* NbHf3Na3Ba9TeSe18 (space group P1): ML-DFT-r2SCAN (remark: without LO-TO splitting) maximum zone-center phonon frequency (no LO-TO splitting) 248 cm⁻¹
* ordered BaTe0.5Se2.5 (space group Cm): ML-r2SCAN+rVV10 (remark: without LO-TO splitting) maximum zone-center phonon frequency (no LO-TO splitting) 227 cm⁻¹
* Li3BO3 (space group R-3c): ML-DFT-r2SCAN (remark: without LO-TO splitting) maximum zone-center phonon frequency (no LO-TO splitting) 1317 cm⁻¹
* KCr(C2O4)2·2H2O (space group C2/m): ML-r2SCAN+U (remark: without LO-TO splitting) maximum zone-center phonon frequency (no LO-TO splitting) 3339 cm⁻¹